Estimates for ideal, clean interfaces

ML-r2SCAN+rVV10 predicts that cubic Ar(100)/monoclinic BiVO₄(010) has an interfacial work of separation of 0.17 J/m2.
ML-r2SCAN+rVV10 predicts that hexagonal RhTe(101̄0)/tetragonal NbBO₄(100) (remark: this method failed a lab check: work of separation) has an interfacial work of separation of 0.43 J/m2.
ML-r2SCAN+rVV10 gives orthorhombic Sc₂S₃(001)/cubic AlSb(110) an interfacial work of separation of 0.59 J/m2.
ML-r2SCAN+rVV10 gives Ag(001) bonded to CaO(110) (rock salt structure) (remark: this method failed a lab check: a work of adhesion's change between two substrates) an interfacial work of separation of 1.21 J/m2.
ML-r2SCAN+rVV10 predicts that cubic NaBr(100)/cubic TiCoSb(100) has an interfacial work of separation of 0.82 J/m2.
ML-r2SCAN+rVV10 predicts that Pnma Cr3C(011) on Pm-3m VIr3(110) has an interfacial work of separation of 5.84 J/m2.
ML-r2SCAN+rVV10 gives Sc(0001) bonded to CoSi(110) (FeSi structure) (remark: this method has passed no lab check, and failed one on pairs that react) an interfacial work of separation of 3.63 J/m2.
ML-r2SCAN+rVV10 gives trigonal AgScSe₂(101̄2)/orthorhombic SrH₂(001) an interfacial work of separation of 0.75 J/m2.
ML-r2SCAN+rVV10 predicts that tetragonal IrO₂(100)/trigonal HfS₂(0001) (remark: this method failed a lab check: work of separation) has an interfacial work of separation of 0.99 J/m2.
ML-r2SCAN+rVV10 predicts that tetragonal TaAs(101)/tetragonal GdVO₄(100) (remark: this method failed a lab check: work of separation) has an interfacial work of separation of 1.36 J/m2.
ML-r2SCAN+rVV10 gives Os(0001) on Ta-ended Ta2N(10−11) (ε-Fe2N structure) (remark: this method has passed no lab check, and failed one on pairs that react) an interfacial work of separation of 5.55 J/m2.
ML-r2SCAN+rVV10 gives cubic Pd(111)/orthorhombic CsS(010) (remark: this method failed a lab check: work of separation) an interfacial work of separation of 1.33 J/m2.
ML-r2SCAN+rVV10 gives hexagonal Hf₅Ge₃(0001)/cubic YbHg(111) an interfacial work of separation of 2.28 J/m2.
ML-r2SCAN+rVV10 predicts that Fm-3m Pb(100) on Cmcm ZrSi2(010) has an interfacial work of separation of 1.94 J/m2.
ML-r2SCAN+rVV10 gives tetragonal FePt(001)/tetragonal Pb₂ZrTiO₆(110) [perovskite (100)] (remark: this method failed a lab check: work of separation) an interfacial work of separation of 1.67 J/m2.
ML-r2SCAN+rVV10 predicts that orthorhombic NiSi(001)/trigonal CaCd₂As₂(101̄1) (remark: this method failed a lab check: work of separation) has an interfacial work of separation of 1.16 J/m2.
ML-r2SCAN+rVV10 gives tetragonal CuAu(110)/rhombohedral Al₂O₃(0001) (remark: this method failed a lab check: work of separation) an interfacial work of separation of 1.11 J/m2.
ML-r2SCAN+rVV10 gives tetragonal Zr₂Si(001)/rhombohedral Ba₂PCl(101̄4) (remark: this method failed a lab check: work of separation) an interfacial work of separation of 1.37 J/m2.
ML-r2SCAN+rVV10 predicts that tetragonal HfGeO₄(112)/rhombohedral CuRhO₂(101̄4) has an interfacial work of separation of 1.65 J/m2.
ML-r2SCAN+rVV10 predicts that Ca(001) on LaInO3(100) (orthorhombic perovskite structure) (remark: this method failed a lab check: a work of adhesion's change between two substrates) has an interfacial work of separation of 2.14 J/m2.
ML-r2SCAN+rVV10 predicts that Pb(111) on HfSi(111) (FeB structure) (remark: this method has passed no lab check, and failed one on pairs that react) has an interfacial work of separation of 1.42 J/m2.
ML-r2SCAN+rVV10 predicts that tetragonal TiAlN₂(110) [rock salt (100)]/tetragonal Ta₂Ni(110) has an interfacial work of separation of 3.15 J/m2.
ML-r2SCAN+rVV10 gives cubic TmAu(100)/monoclinic TaON(100) (remark: this method failed a lab check: work of separation) an interfacial work of separation of 2.92 J/m2.
ML-r2SCAN+rVV10 gives hexagonal AuSn(101̄0)/cubic NiAl(110) an interfacial work of separation of 1.78 J/m2.
ML-r2SCAN+rVV10 predicts that hexagonal TiSe(101̄0)/tetragonal Zr₉S₂(001) has an interfacial work of separation of 2.42 J/m2.
ML-r2SCAN+rVV10 predicts that Co(0001) bonded to BiOCl(001) (matlockite structure) (remark: this method failed a lab check: a work of adhesion's change between two substrates) has an interfacial work of separation of 0.47 J/m2.
ML-r2SCAN+rVV10 gives cubic PrPt₂(100)/rhombohedral YI₃(0001) (remark: this method failed a lab check: work of separation) an interfacial work of separation of 0.63 J/m2.
ML-r2SCAN+rVV10 predicts that tetragonal Ti₅Te₄(100)/cubic Ag(111) has an interfacial work of separation of 0.71 J/m2.
ML-r2SCAN+rVV10 predicts that Pm-3n Mo3Si(110) on Fm-3m LiBr(100) (remark: this method failed a lab check: work of separation) has an interfacial work of separation of 0.78 J/m2.
ML-r2SCAN+rVV10 gives Pmmn RuB2(110) on F-43m AlAs(110) (remark: this method failed a lab check: work of separation) an interfacial work of separation of 2.14 J/m2.
ML-r2SCAN+rVV10 gives hexagonal Ti₃Al(101̄0)/cubic Ir(111) an interfacial work of separation of 5.72 J/m2.
ML-r2SCAN+rVV10 predicts that Pd(111) bonded to NaTaO₃(120) (orthorhombic perovskite structure) (remark: this method failed a lab check: a work of adhesion's change between two substrates) has an interfacial work of separation of 0.83 J/m2.